ML-r2SCAN+rVV10 predicts that Al6ZnSiP8 in Imm2, No. 44 has a directionally averaged lattice thermal conductivity κl at 300 K for a monoisotopic composition (Peierls–Boltzmann equation, r2SCAN) of 37 W/mK.